Estimated by a model fitted to DFT

We ran ML-r2SCAN+rVV10 on TaNi3(100) [Pmmn] on a NaHF2(01-12) [R-3m] substrate (remark: this method failed a lab check: work of separation) and found that its W_sep is 0.81 J m⁻².
We ran ML-r2SCAN+rVV10 on F-43m InAs(110) on Pnnm RuSb2(010) and found that its W_sep is 1.21 J m⁻².
We ran ML-r2SCAN+rVV10 on NbIr(101) [P4/mmm] on a Sr(0001) [P63/mmc] substrate and found that its W_sep is 2.14 J m⁻².
When Pnma ZrGe(001) on P21212 Pd7Se4(010) is calculated with ML-r2SCAN+rVV10, the W_sep is 2.73 J m⁻².
When ScAs(100) [Fm-3m] on an AlO2H(100) [Pnma] substrate is calculated with ML-r2SCAN+rVV10 (remark: this method failed a lab check: work of separation), the W_sep is 0.36 J m⁻².
When P63/mmc Hf3Al3C5(0001) on Pm-3m RbGeI3(110) is calculated with ML-r2SCAN+rVV10 (remark: this method failed a lab check: work of separation), the W_sep is 1.27 J m⁻².
We ran ML-r2SCAN+rVV10 on P63/mmc Hf(10-11) on Fd-3m MgAl2O4(111) (remark: this method failed a lab check: work of separation) and found that its W_sep is 2.9 J m⁻².
We ran ML-r2SCAN+rVV10 on KAs(001) [P212121] on a NaBr(100) [Fm-3m] substrate and found that its W_sep is 0.28 J m⁻².